# A fitted model's guesses for known or invented materials (not simulated directly)

According to ML-r2SCAN with hybrid band edges, amorphous N2O5 on InP (remark: a learned potential made the glass; this method failed a lab check) has a conduction-band edge of the insulator above that of the semiconductor of 3.01 eV.
According to ML-r2SCAN with hybrid band edges, GaN covered by Si0.9Ga0.1O1.67N0.19 (remark: a learned potential made the glass; this method failed a lab check) has a conduction-band edge of the insulator above that of the semiconductor of 3.42 eV.
According to ML-r2SCAN with hybrid band edges, amorphous Ti0.6Lu0.4O1.8 on Si (remark: a learned potential made the glass; this method failed a lab check) has a conduction-band edge of the insulator above that of the semiconductor of 0.53 eV.
At the ML-r2SCAN with hybrid band edges level, Si3Ge covered by Hf0.7Ta0.3O2.15 (remark: a learned potential made the glass; this method failed a lab check) shows a conduction-band edge of the insulator above that of the semiconductor of 1.40 eV.
At the ML-r2SCAN with hybrid band edges level, 1L-MoSe2 covered by Al2Ca2O5 (remark: a learned potential made the glass; this method failed a lab check) shows a conduction-band edge of the insulator above that of the semiconductor of 2.88 eV.
At the ML-r2SCAN with hybrid band edges level, amorphous Hf1O1.71N0.19 on monolayer WSe2 (remark: a learned potential made the glass; this method failed a lab check) shows a conduction-band edge of the insulator above that of the semiconductor of 1.47 eV.
At the ML-r2SCAN with hybrid band edges level, amorphous CdO on GaN (remark: a learned potential made the glass; this method failed a lab check) shows a conduction-band edge of the insulator above that of the semiconductor of -1.52 eV.
According to ML-r2SCAN with hybrid band edges, GaN covered by Ti0.5Ge0.5O1.45N0.36 (remark: a learned potential made the glass; this method failed a lab check) has a conduction-band edge of the insulator above that of the semiconductor of 0.91 eV.
According to ML-r2SCAN with hybrid band edges, InGaAs2 covered by AlScO3 (remark: a learned potential made the glass; this method failed a lab check) has a conduction-band edge of the insulator above that of the semiconductor of 3.06 eV.
According to ML-r2SCAN with hybrid band edges, Ge7Sn covered by Al0.5P0.5O1.22N0.52 (remark: a learned potential made the glass; this method failed a lab check) has a conduction-band edge of the insulator above that of the semiconductor of 3.96 eV.
According to ML-r2SCAN with hybrid band edges, 4H-SiC covered by Si0.7Be0.3O1.03N0.44 (remark: a learned potential made the glass; this method failed a lab check) has a conduction-band edge of the insulator above that of the semiconductor of 2.41 eV.
According to ML-r2SCAN with hybrid band edges, 1L-MoSe2 covered by La0.8Ti0.2O1.6 (remark: a learned potential made the glass; this method failed a lab check) has a conduction-band edge of the insulator above that of the semiconductor of 3.27 eV.
According to ML-r2SCAN with hybrid band edges, GaN covered by Sm0.7Ba0.3Se1.35 (remark: a learned potential made the glass; this method failed a lab check; 4f levels left out) has a conduction-band edge of the insulator above that of the semiconductor of 0.96 eV.
According to ML-r2SCAN with hybrid band edges, 4H-SiC covered by Ga0.6Si0.4P1.13 (remark: a learned potential made the glass; this method failed a lab check) has a conduction-band edge of the insulator above that of the semiconductor of 0.58 eV.
At the ML-r2SCAN with hybrid band edges level, amorphous Ga0.7Zr0.3O1.41N0.16 on InSb (remark: a learned potential made the glass; this method failed a lab check) shows a conduction-band edge of the insulator above that of the semiconductor of 1.89 eV.
At the ML-r2SCAN with hybrid band edges level, amorphous Sn0.7Ta0.3O1.45 on Si3Ge (remark: a learned potential made the glass; this method failed a lab check) shows a conduction-band edge of the insulator above that of the semiconductor of 0.42 eV.
At the ML-r2SCAN with hybrid band edges level, amorphous Sr0.7Al0.3O0.84N0.21 on GaN (remark: a learned potential made the glass; this method failed a lab check) shows a conduction-band edge of the insulator above that of the semiconductor of 0.91 eV.
According to ML-r2SCAN with hybrid band edges, In2AsP covered by Mg2Ta2O7 (remark: a learned potential made the glass; this method failed a lab check) has a conduction-band edge of the insulator above that of the semiconductor of 2.78 eV.
At the ML-r2SCAN with hybrid band edges level, 4H-SiC covered by Si0.6Ge0.4O2 (remark: a learned potential made the glass; this method failed a lab check) shows a conduction-band edge of the insulator above that of the semiconductor of 1.66 eV.
At the ML-r2SCAN with hybrid band edges level, Si covered by Al0.9Si0.1O1.55 (remark: a learned potential made the glass; this method failed a lab check) shows a conduction-band edge of the insulator above that of the semiconductor of 1.62 eV.
At the ML-r2SCAN with hybrid band edges level, amorphous Hf0.9B0.1O0.43N1.01 on 4H-SiC (remark: a learned potential made the glass; this method failed a lab check) shows a conduction-band edge of the insulator above that of the semiconductor of -0.22 eV.
According to ML-r2SCAN with hybrid band edges, 4H-SiC covered by Ti0.8Al0.2O1.38N0.35 (remark: a learned potential made the glass; this method failed a lab check) has a conduction-band edge of the insulator above that of the semiconductor of -0.69 eV.
At the ML-r2SCAN with hybrid band edges level, 1L-WSe2 covered by LaPO4 (remark: a learned potential made the glass; this method failed a lab check) shows a conduction-band edge of the insulator above that of the semiconductor of 2.85 eV.
At the ML-r2SCAN with hybrid band edges level, GaN covered by MgS0.86N0.1 (remark: a learned potential made the glass; this method failed a lab check) shows a conduction-band edge of the insulator above that of the semiconductor of 0.88 eV.
At the ML-r2SCAN with hybrid band edges level, InAs covered by Ti0.6Hf0.4O2 (remark: a learned potential made the glass; this method failed a lab check) shows a conduction-band edge of the insulator above that of the semiconductor of 2.30 eV.
According to ML-r2SCAN with hybrid band edges, 1L-MoSe2 covered by Ga0.6Al0.4O1.5 (remark: a learned potential made the glass; this method failed a lab check) has a conduction-band edge of the insulator above that of the semiconductor of 0.34 eV.
According to ML-r2SCAN with hybrid band edges, GaN covered by Sc0.7Zn0.3O1.35 (remark: a learned potential made the glass; this method failed a lab check) has a conduction-band edge of the insulator above that of the semiconductor of 1.24 eV.
According to ML-r2SCAN with hybrid band edges, GaN covered by Nb0.6In0.4O2.1 (remark: a learned potential made the glass; this method failed a lab check) has a conduction-band edge of the insulator above that of the semiconductor of 0.50 eV.
At the ML-r2SCAN with hybrid band edges level, GaN covered by La0.6Al0.4O1.09N0.27 (remark: a learned potential made the glass; this method failed a lab check) shows a conduction-band edge of the insulator above that of the semiconductor of 1.49 eV.
According to ML-r2SCAN with hybrid band edges, GaSb covered by SiO1.45N0.36 (remark: a learned potential made the glass; this method failed a lab check) has a conduction-band edge of the insulator above that of the semiconductor of 3.57 eV.
According to ML-r2SCAN with hybrid band edges, amorphous Hf0.9Ti0.1O2 on GaN (remark: a learned potential made the glass; this method failed a lab check) has a conduction-band edge of the insulator above that of the semiconductor of 1.55 eV.
According to ML-r2SCAN with hybrid band edges, Si covered by Nb0.8Mg0.2O1.6N0.4 (remark: a learned potential made the glass; this method failed a lab check) has a conduction-band edge of the insulator above that of the semiconductor of 0.03 eV.